tetragonal MoPd2Ge2 (I4/mmm, tetragonal) was studied in ML-r2SCAN, where its phonon-limited resistivity at 300 K equals 29.5 μΩ cm.
W replacing Sb (W_{Sb}) in monoclinic Ba2Sb2O5 (P21/c, monoclinic) (in the growth that favours it most) was studied in ML-r2SCAN with HSE06 band edges (remark: further charges may be stable), where its formation energy with Fermi level in mid gap equals 1.84 eV.
the rhombohedral CaSnF6 (01-12)/cubic InSb (110) heterojunction was studied in ML-r2SCAN+rVV10 with HSE06 band edges, where its valence offset (film less substrate) equals -6.69 eV.
largely disordered Zr3Pb/Al2O3, with 7 O/nm² at the interface was studied in ML-r2SCAN (remark: a learned potential made the glass; this method failed a lab check), where its effective work function equals 3.62 eV.
Within ML-r2SCAN, monoclinic Th2ZrNb36Al7Sb23 (P21/m, monoclinic) is found to have a plasma frequency of 1.93 eV.
Within ML-r2SCAN, the (010) facet of monoclinic PdAsO4 (Cm, monoclinic) is found to have a work function of 6.88 eV.
Sr3Fe2O5I2 (2L) was studied in ML-r2SCAN+rVV10 (remark: this method failed a lab check), where its work of separation equals 0.292 J/m².
BaGe on BAs(110) was studied in ML-r2SCAN, where its interface energy equals 0.08 J/m².
a cubic ScSb (100)/rhombohedral TlErS2 (0001) junction was studied in ML-r2SCAN+rVV10 (remark: this method failed a lab check), where its work of separation equals 0.25 J/m².
Within ML-r2SCAN+rVV10, Fm-3m VN(100) on P42/mnm MgF2(110) (remark: this method failed a lab check) is found to have a work of separation of 0.66 J/m².
Within ML-r2SCAN, Ba2GaSn3 (Cm) is found to have a plasma frequency of 2.77 eV.
rhombohedral Pd4In2Sn (R-3m, rhombohedral) was studied in ML-r2SCAN, where its formation energy equals -0.49 eV per atom.